The numbers that follow are not calculations or measurements: all are machine-learned estimates of what the specified method would give. Some random noise has been added.

The predicted neutral binding energy (referenced to the two isolated neutral defects, positive if pairing is favoured) for a single Cr atom replacing Ge and S substituting for O in adjacent positions in the rutile GeO2 lattice, using ML-estimated HSE06, is 1.0 eV.
The ML-estimated HSE06 data give the defect-pair binding energy (all species neutral, positive for attraction) for a substitutional Pt atom immediately neighbouring interstitial B in C (Fd-3m) as 4.4 eV.
Checked the ML-estimated HSE06 defect binding energy (pair and separate parts all uncharged, positive means bound) for an interstitial H atom as a nearest neighbour of the S_i defect in anatase TiO2 and got 2.43 eV.
Density functional theory with ML-estimated HSE06 puts the binding energy for P at a site normally held by Se and one Te atom in place of a host Se atom side by side in monolayer MoSe2 (remark: all defects neutral) at 0.69 eV.
For an extra Ti atom between lattice sites and substitutional Br on the P site on neighbouring sites in GaP (F-43m), the binding energy (drop in energy from two distant neutral defects to one neutral pair) at the ML-estimated HSE06 level of theory is -0.1 eV.
According to ML-estimated HSE06, the pair binding energy (energy of the isolated neutral defects minus that of the neutral pair) for the nearest-neighbour pair of the Re-on-Al substitution and vanadium occupying one Al site in wurtzite AlN equals about 0.1 eV.
For a defect pair in Al2O3 (R-3c) with S at a site normally held by O next to a single O interstitial, ML-estimated HSE06 gives the defect binding energy (pair and separate parts all uncharged, positive means bound) as 0.1 eV.
The ML-estimated HSE06 value of the neutral binding energy (referenced to the two isolated neutral defects, positive if pairing is favoured) for the first-neighbour pair formed by a single Sc interstitial and a single As atom replacing O in Al2O3 (C2/m) is 4.3 eV.
What does ML-estimated HSE06 give for the defect-pair binding energy of H at an interstitial site and the Al interstitial side by side in orthorhombic Si2N2O (remark: all defects neutral)? 3.1 eV.
The pairwise binding energy that ML-estimated HSE06 assigns to Al on the B sublattice and a single Sc interstitial in adjacent positions in the BN (P63/mmc) lattice (remark: all defects neutral) is 2.4 eV.
Here the pair stabilization energy (energy saved by combining two neutral defects into a neutral complex) for a pair of adjacent defects in InGaZnO4 (P2/m) comprising the Zn vacancy and a single Pt interstitial is given by ML-estimated HSE06 as about 6.0 eV.
With exchange and correlation described by ML-estimated HSE06, the pairing energy (isolated neutral defects minus neutral pair, positive if bound) for monolayer MoTe2 containing an adsorbed Co atom and one Mn atom adsorbed on the sheet as nearest neighbours is 0.9 eV.
For a system consisting of the W_i defect trapped at a vacant Ga site in GaP (F-43m) (remark: all defects neutral), the ML-estimated HSE06 pairwise binding energy is 4.64 eV.
In this work, the binding energy for a single vanadium interstitial directly beside one As atom in place of a host C atom in 4H-SiC (remark: all defects neutral) at the ML-estimated HSE06 level is about 0.2 eV.
With exchange and correlation described by ML-estimated HSE06, the binding energy (energy released when two neutral defects form a neutral pair) for a complex of the Bi-on-Hf substitution and the N_O substitutional defect at nearest-neighbour separation in monoclinic HfO2 is about 3.4 eV.
In ML-estimated HSE06, the defect binding energy (pair and separate parts all uncharged, positive means bound) associated with interstitial N as a nearest neighbour of one As atom in place of a host O atom in Sc2O3 is about 2.53 eV.
